Machine-learning estimates (not calculations).

With ML-r²SCAN, we obtain for LaNb5V8Ga4Ir in I4/mmm an optical absorption per unit volume of a small spherical particle in water between 400 and 700 nm of 11.4 μm²/μm³.
With ML-r²SCAN, we obtain for monoclinic BeNb10Cr4GeW4 in P2/m, No. 10 an optical absorption per unit volume of a small spherical particle in water between 400 and 700 nm of 10.3 μm²/μm³.
With ML-r²SCAN, we obtain for tetragonal AlIr2Mn4Si in I-4m2, No. 119 an optical absorption per unit volume of a small spherical particle in water between 400 and 700 nm of 10.2 μm²/μm³.
Calculations on monoclinic CoLa2Ca2Ge2 in C2/m, No. 12 with ML-r²SCAN yield an optical absorption per unit volume of a small spherical particle in water between 400 and 700 nm of 15.9 μm²/μm³.
With ML-r²SCAN, we obtain for tetragonal Lu2Ti2Ba2S4O in I4/mmm, No. 139 an optical absorption per unit volume of a small spherical particle in water between 400 and 700 nm of 18.7 μm²/μm³.
With ML-r²SCAN, we obtain for monoclinic In7Ge3 in C2/m, No. 12 an optical absorption per unit volume of a small spherical particle in water between 400 and 700 nm of 6.90 μm²/μm³.
Calculations on TaGa2Ge2 in I4/mmm with ML-r²SCAN yield an optical absorption per unit volume of a small spherical particle in water between 400 and 700 nm of 8.34 μm²/μm³.
Calculations on cubic Be13Sb in Fm-3c, No. 226 with ML-r²SCAN yield an optical absorption per unit volume of a small spherical particle in water between 400 and 700 nm of 11.8 μm²/μm³.